Estimates for ideal, clean interfaces

crystal; method; remark; work of separation W_sep [J m-2]
Cu₁₅Si₄ (100) covered by ZrRu (110); ML-predicted r2SCAN+rVV10; -; 3.82
InP (110) covered by Sn (110); ML-predicted r2SCAN+rVV10; this method failed a lab check: work of separation; 0.86
Ca (111)/LaAlO₃ (101̄0) (rhombohedral perovskite type) interface; ML-predicted r2SCAN+rVV10; this method failed a lab check: a work of adhesion's change between two substrates; 1.11
P-6m2 MoP(10-11) on Pm-3m BaNbO3(100); ML-predicted r2SCAN+rVV10; -; 2.34
Al (110) covered by MgCu₂ (100); ML-predicted r2SCAN+rVV10; -; 2.78
Pmn21 TaIrTe4(001) on I4/mmm Pt2Si(112); ML-predicted r2SCAN+rVV10; -; 0.92
RbAu (100) covered by ZrSi (010); ML-predicted r2SCAN+rVV10; this method failed a lab check: work of separation; 1.12
CaO (100) covered by Sr₃SiO (100); ML-predicted r2SCAN+rVV10; -; 0.43
ZnGeN₂ (010) covered by TmAu (110); ML-predicted r2SCAN+rVV10; this method failed a lab check: work of separation; 2.47
Rh(001) on ZrO2(−111) (baddeleyite structure); ML-predicted r2SCAN+rVV10; this method failed a lab check: a work of adhesion's change between two substrates; 1.64
ZnSiO₃ (100) covered by Fe₃C (010); ML-predicted r2SCAN+rVV10; this method failed a lab check: work of separation; 2.09
P-6m2 TaN(11-20) on Fm-3m Pd(111); ML-predicted r2SCAN+rVV10; -; 4.22
ZnSnAs₂ (110) covered by Zn (0001); ML-predicted r2SCAN+rVV10; this method failed a lab check: work of separation; 0.81
CaCrO₄ (110) covered by YRh₂ (110); ML-predicted r2SCAN+rVV10; this method failed a lab check: work of separation; 2.13
Cmcm ZrTe5(010) on Amm2 La4O4Se3(100); ML-predicted r2SCAN+rVV10; this method failed a lab check: work of separation; 0.48
NbAs₂ (001) covered by Pt (111); ML-predicted r2SCAN+rVV10; -; 4.03